Output of a DFT surrogate for materials that may not exist

ML-r²SCAN predicts that La5Sc2Ta3Cu3Si5Rh2 [Cmcm] has a ρ(300 K) of 140 μΩ-cm.